Within ML-r2SCAN+rVV10 with HSE06 band edges, Te substituting for Se (Te$_\text{Se}$) in CuP$_{2}$Se (space group Pbca, no. 61) (in the growth environment that most promotes this defect) (remark: further charges may be stable) is found to have a midgap formation energy of 0.19 eV.
Within ML-r2SCAN with HSE06 band edges, H in an interstitial position (H$_\text{i}$) in indium titanate (space group Pnma, no. 62) (in the growth environment that most promotes this defect) (remark: further charges may be stable) is found to have a midgap formation energy of -0.25 eV.
Within ML-r2SCAN+rVV10 with HSE06 band edges, Si vacancy in InSiS (space group R-3m) (in the growth that favours it most) (remark: further charges may be stable) is found to have a midgap formation energy of 2.16 eV.
Within ML-r2SCAN with HSE06 band edges, F substituting for O (F$_\text{O}$) in calcium molybdate (space group I4$_{1}$/a, no. 88) (in the growth environment that most promotes this defect) (remark: further charges may be stable) is found to have a midgap formation energy of 0.21 eV.